Predictions of a model fitted to DFT for real and hypothetical materials:

amorphous B61Si25Al14 oxynitride with 50% N by ML-r²SCAN (remark: a learned potential made the glass) -> low-frequency dielectric constant 5.38
amorphous Hf–Si–O–N (20.8 at.% Hf, 15.7 at.% Si, 44.4 at.% O and 19 at.% N) by ML-r²SCAN (remark: a learned potential made the glass) -> low-frequency dielectric constant 13.8
amorphous Si–B–Ca–O (15.7 at.% Si, 15.7 at.% B, 6.9 at.% Ca and 61.8 at.% O) by ML-r²SCAN (remark: a learned potential made the glass) -> low-frequency dielectric constant 5.47
amorphous Zr–La–O–N (36.8 at.% Zr, 1.1 at.% La, 35.4 at.% O and 26.7 at.% N) by ML-r²SCAN (remark: a learned potential made the glass) -> low-frequency dielectric constant 29.2
amorphous P–In–O (16.9 at.% P, 16.3 at.% In and 66.8 at.% O) by ML-r²SCAN (remark: a learned potential made the glass) -> low-frequency dielectric constant 9.2
amorphous Ta–Mg–Si–O (15.2 at.% Ta, 11.4 at.% Mg, 8 at.% Si and 65.4 at.% O) by ML-r²SCAN (remark: a learned potential made the glass) -> low-frequency dielectric constant 11.8
amorphous Si–B–P–Al–O (16.1 at.% Si, 10.9 at.% B, 4.2 at.% P, 3.9 at.% Al and 64.9 at.% O) by ML-r²SCAN (remark: a learned potential made the glass) -> low-frequency dielectric constant 3.92
amorphous Ta–Mg–B–O–N (21 at.% Ta, 12.8 at.% Mg, 3.8 at.% B, 45.6 at.% O and 16.9 at.% N) by ML-r²SCAN (remark: a learned potential made the glass) -> low-frequency dielectric constant 17.4
amorphous B–Ta–O (32.6 at.% B, 5.3 at.% Ta and 62.1 at.% O) by ML-r²SCAN (remark: a learned potential made the glass) -> low-frequency dielectric constant 5.26
amorphous Hf48Lu45Si7 oxide by ML-r²SCAN (remark: a learned potential made the glass) -> low-frequency dielectric constant 16.1
amorphous Zn–In–Hf–Sn–O (17.7 at.% Zn, 11.1 at.% In, 10.7 at.% Hf, 1.6 at.% Sn and 58.9 at.% O) by ML-r²SCAN (remark: a learned potential made the glass) -> low-frequency dielectric constant 16.3
amorphous AsTeSe (atomic ratio As:Te:Se = 7:8:85) by ML-r²SCAN (remark: a learned potential made the glass) -> low-frequency dielectric constant 10.5
amorphous Bi–Si–O (28.6 at.% Bi, 9.5 at.% Si and 61.9 at.% O) by ML-r²SCAN (remark: a learned potential made the glass) -> low-frequency dielectric constant 21.2
amorphous Al–Ti–Bi–Na–O (16 at.% Al, 10.2 at.% Ti, 7.4 at.% Bi, 7.4 at.% Na and 59.1 at.% O) by ML-r²SCAN (remark: a learned potential made the glass) -> low-frequency dielectric constant 14.5
amorphous Si64Ca18B10Y8 oxynitride with 39% N by ML-r²SCAN (remark: a learned potential made the glass) -> low-frequency dielectric constant 8.5
amorphous Zr27Ge23As23Te27 by ML-r²SCAN (remark: a learned potential made the glass) -> low-frequency dielectric constant 22.4
amorphous GeSiTeSe (atomic ratio Ge:Si:Te:Se = 33:5:54:8) by ML-r²SCAN (remark: a learned potential made the glass) -> low-frequency dielectric constant 21.8
amorphous Zr73Zn16Si11 oxide by ML-r²SCAN (remark: a learned potential made the glass) -> low-frequency dielectric constant 20.1
amorphous Hf–Ti–La–Nb–O (21.8 at.% Hf, 6.1 at.% Ti, 3.7 at.% La, 2 at.% Nb and 66.4 at.% O) by ML-r²SCAN (remark: a learned potential made the glass) -> low-frequency dielectric constant 21.4
amorphous Si–K–Nb–O–N (22.4 at.% Si, 17 at.% K, 5.4 at.% Nb, 32 at.% O and 23.2 at.% N) by ML-r²SCAN (remark: a learned potential made the glass) -> low-frequency dielectric constant 8.7
amorphous Hf–Ti–Si–O (26 at.% Hf, 4.7 at.% Ti, 2.7 at.% Si and 66.7 at.% O) by ML-r²SCAN (remark: a learned potential made the glass) -> low-frequency dielectric constant 18.5
amorphous SbTeSeS (atomic ratio Sb:Te:Se:S = 39:39:20:2) by ML-r²SCAN (remark: a learned potential made the glass) -> low-frequency dielectric constant 41.8
amorphous P–Ge–Hf–O (21.2 at.% P, 4.8 at.% Ge, 3.9 at.% Hf and 70.2 at.% O) by ML-r²SCAN (remark: a learned potential made the glass) -> low-frequency dielectric constant 5.95
amorphous Si–K–Hf–O (19.2 at.% Si, 16.7 at.% K, 5.8 at.% Hf and 58.3 at.% O) by ML-r²SCAN (remark: a learned potential made the glass) -> low-frequency dielectric constant 7.24